Machine-learning estimates, not calculations

Q: What does ML-r²SCAN+rVV10 give for tetragonal Sn(100) on an orthorhombic Zr<sub>3</sub>AlN(010) substrate?
A: The work of separation is 2.97 J/m².

Q: What does ML-r²SCAN+rVV10 give for R-3m Bi3Se4(0001) on Pnma NdRhO3(011) (remark: this method failed a lab check: work of separation)?
A: The work of separation is 1.25 J/m².